Machine-learning estimates, not calculations

When interstitial palladium diffusion in α-quartz GeO2 [P3121] (singly positive) is calculated with ML-r2SCAN, the migration barrier is 0.46 eV. When interstitial vanadium diffusion in 4H-SiC [P63mc] (net charge 0) is calculated with ML-estimated r2SCAN, the migration barrier is 2.81 eV. When interstitial palladium diffusion in monoclinic ZrO2 [P21/c] (net charge +4) is calculated with ML-predicted HSE06, the migration barrier is 3.46 eV.